Estimated by a model fitted to DFT

* strontium titanium oxide (I4/mcm), migration of the F(O)–Va(O) pair, tetragonal, charge state +3: ML-r2SCAN meta-GGA migration barrier 0.63 eV